Machine-learning estimates, not calculations

At the ML-r2SCAN+rVV10 level, P-3m1 HfTe2(0001) on Fd-3m Ge(110) (remark: this method failed a lab check: work of separation) shows a W_sep of 0.3 J/m².
At the ML-r2SCAN+rVV10 level, Na3Sb(10-10) covered by La4Ti3O12(0001) shows a W_sep of 1.2 J/m².
At the ML-r2SCAN+rVV10 level, P4/nmm LaCuOS(102) on Pm-3m KMgF3(100) shows a W_sep of 0.9 J/m².
At the ML-r2SCAN+rVV10 level, Mo5Si3(101) covered by Tc(10-11) shows a W_sep of 5.1 J/m².
At the ML-r2SCAN+rVV10 level, V2GaC(0001) covered by Ni3Si(111) shows a W_sep of 5.5 J/m².
According to ML-r2SCAN+rVV10, Rb2O(110) covered by CuInSe2(110) has a W_sep of 1.1 J/m².
According to ML-r2SCAN+rVV10, SrGeTeO6(11-22) covered by Ni2In3(0001) (remark: this method failed a lab check: work of separation) has a W_sep of 1.6 J/m².
At the ML-r2SCAN+rVV10 level, Lu2O3(110) covered by Nb3Au(110) (remark: this method failed a lab check: work of separation) shows a W_sep of 2.3 J/m².
At the ML-r2SCAN+rVV10 level, YB12(111) covered by ScPt(110) shows a W_sep of 3.9 J/m².
According to ML-r2SCAN+rVV10, Ca2ZnN2(001) covered by Ni3S2(10-11) (remark: this method failed a lab check: work of separation) has a W_sep of 1 J/m².
At the ML-r2SCAN+rVV10 level, AlF3(10-11) covered by TiSb2(110) (remark: this method failed a lab check: work of separation) shows a W_sep of 0.8 J/m².
According to ML-r2SCAN+rVV10, NbSe2(0001) covered by TaRu(101) has a W_sep of 2.3 J/m².
At the ML-r2SCAN+rVV10 level, Fm-3m LaMg3(111) on P4/mbm Ta3B2(100) shows a W_sep of 3.1 J/m².
According to ML-r2SCAN+rVV10, NdN(100) covered by CoAl2O4(100) has a W_sep of 2.1 J/m².
At the ML-r2SCAN+rVV10 level, SrMnO3(100) covered by MgS(100) shows a W_sep of 1.9 J/m².
According to ML-r2SCAN+rVV10, NdOBr(001) covered by Mo(100) (remark: this method failed a lab check: work of separation) has a W_sep of 0.7 J/m².
According to ML-r2SCAN+rVV10, PdGa(100) covered by NbP(001) has a W_sep of 3.5 J/m².
At the ML-r2SCAN+rVV10 level, LaCuOSe(100) covered by SrHBr(001) shows a W_sep of 0.4 J/m².
At the ML-r2SCAN+rVV10 level, Sr4P2O(001) covered by Cu6Sn5(100) (remark: this method failed a lab check: work of separation) shows a W_sep of 1.2 J/m².
At the ML-r2SCAN+rVV10 level, Ba2PbO4(001) covered by BaAg5(10-10) (remark: this method failed a lab check: work of separation) shows a W_sep of 1.1 J/m².
According to ML-r2SCAN+rVV10, CuBSe2(101) covered by Pb(100) (remark: this method failed a lab check: work of separation) has a W_sep of 0.8 J/m².
According to ML-r2SCAN+rVV10, FePd(001) covered by tetragonal YSi2(103) has a W_sep of 4.2 J/m².
According to ML-r2SCAN+rVV10, Ag2O(110) covered by V3S(110) (remark: this method failed a lab check: work of separation) has a W_sep of 3.5 J/m².
At the ML-r2SCAN+rVV10 level, Pnma ZrPtGe(100) on I4/mcm Cr5B3(112) shows a W_sep of 4.2 J/m².